Predictions of a model fitted to DFT for materials that may not exist

Ag2BeF7 in C2/c
functional: ML-DFT (r2SCAN)
remark: without LO-TO splitting
highest zone-center phonon frequency: 783 cm⁻¹